Estimated by a model fitted to DFT

Al2O3, Re_Al–V_Al complex [-2], corundum by estimated HSE06 -> migration barrier 3.04 eV